Ca1 Mg2 O9 S2 [Pnma, #62] by ML-r2SCAN+U -> formation energy -2.41 eV per atom
Dy3 Sc2 Se7 (10-1) surface [C2/m, #12] by ML-r2SCAN -> surface energy σ 0.53 J/m2
amorphous SiO2/HfO2 with an oxide layer of 75% Ga and 25% La by ML-r2SCAN (remark: a learned potential made the glass; this method failed a lab check; the HfO2 is largely crystalline) -> V<sub>t</sub> shift -0.154 V
Si–amorphous Ti<sub>0.7</sub>Hf<sub>0.3</sub>O<sub>2</sub> interface by ML-r2SCAN with hybrid band edges (remark: a learned potential made the glass; this method failed a lab check) -> electron injection barrier 0.28 eV